Estimates for ideal, clean interfaces

ML-r2SCAN+rVV10 gives La$_4$Ti$_3$O$_{12}$ (10$\bar{1}$4) (R$\bar{3}$) with a FeNi (001) (P4/mmm) overlayer (remark: this method failed a lab check: work of separation) a work of separation (WoS) of 1.4 J/m².